Machine-learning estimates, not calculations

Compound, Symmetry, Case, Theory, Remark, Result
rutile TiO2, -, "In diffusing interstitially, +1 charge state", surrogate r2SCAN, -, migration barrier 1.19 eV
LiTaO3, R3c, "Au migration by the interstitial mechanism, rhombohedral, charge +3", ML-predicted r2SCAN, -, migration barrier 1.82 eV
zincblende GaP, -, "migration of the C_P–V_P pair, +2 charge state", ML-predicted r2SCAN, -, migration barrier 2.46 eV
4H-SiC, -, Sn–Si complex (Sn_C–Si_C), estimated HSE06, -, binding energy (positive if they attract) (between neutral defects) -0.16 eV
polar orthorhombic HfO2, -, "Sr diffusing interstitially, +2 charge state", estimated r2SCAN, -, migration barrier 2.05 eV
zincblende GaAs, -, "migration of the Si_As–V_As pair, +2 charge state", ML-estimated r2SCAN, -, migration barrier 2.17 eV
A-La2O3, -, O–In complex (O_i–In_La), estimated HSE06, shallow levels aren't counted, transition level below conduction band (0/-2) 3.21 eV
zincblende ZnS, -, "Si diffusing interstitially, +2 charge state", ML-predicted HSE06, -, migration barrier 1.16 eV
Al2O3, C2/m, "Si migration by the interstitial mechanism, θ-phase, charge +2", ML-predicted r2SCAN, -, migration barrier 0.93 eV
MgO, Fm-3m, Ga on Mg's site next to P on Mg's site, ML-HSE06, shallow levels aren't counted, transition level above valence band (+4/+2) 2.56 eV
zincblende InP, -, H–Ca complex (H_i–Ca_In), ML-predicted HSE06, -, binding energy (positive if they attract) (Ca_In(-1) + H_i(+1) → Ca_In–H_i(0)) 0.75 eV
C, "Fd-3m, #227", C–Sc complex (C_i–Sc_C), ML-estimated HSE06, shallow levels aren't counted, transition level above valence band (0/-1) 2.94 eV
BN, F-43m, C on B's site next to interstitial K, estimated HSE06, shallow levels aren't counted, transition level above valence band (+2/0) 3.78 eV
HfSiO4, "I41/amd, #141", Ta–Sn complex (Ta_Si–Sn_Si), ML-HSE06, shallow levels aren't counted, transition level below conduction band (+1/-1) 2.04 eV
wurtzite GaN, -, P–Mn complex (P_Ga–Mn_Ga), surrogate HSE06, shallow levels aren't counted, transition level above valence band (+2/+1) 0.74 eV
zincblende BAs, -, "migration of the Ti_B–V_B pair, +1 charge state", surrogate r2SCAN, -, migration barrier 3.84 eV
diamond cubic Si, -, O–O complex (O_i–O_i), ML-estimated HSE06, -, binding energy (positive if they attract) (O_i(0) + O_i(0) → O_i–O_i(0)) 0.64 eV
α-SnO, -, Sc–Mn complex (Sc_Sn–Mn_Sn), ML-estimated HSE06, shallow levels aren't counted, transition level above valence band (0/-1) 0.45 eV
orthorhombic Si2N2O, -, "Ti diffusing interstitially, +4 charge state", ML-r2SCAN, -, migration barrier 1.23 eV
TiSi2, Fddd, "Ta migration by the vacancy mechanism, C54, on Si's site, paired with a vacancy of Si", surrogate r2SCAN, -, migration barrier 1.63 eV
AlAs, F-43m, "C migration by the vacancy mechanism, zinc-blende, on As's site, paired with a vacancy of As, charge 0", estimated r2SCAN, -, migration barrier 2.61 eV
rocksalt TaC, -, migration of the Li_C–V_C pair, ML-estimated r2SCAN, -, migration barrier 3.56 eV
w-AlN, -, O–Li complex (O_i–Li_Al), ML-estimated HSE06, -, binding energy (positive if they attract) (Li_Al(-1) + O_i(0) → Li_Al–O_i(-1)) 1.27 eV
InGaZnO4, "P2/m, #10", "Ti–Re complex (Ti_In–Re_Ga), an ordered alloy", ML-HSE06, shallow levels aren't counted, transition level above valence band (+3/+2) 2.06 eV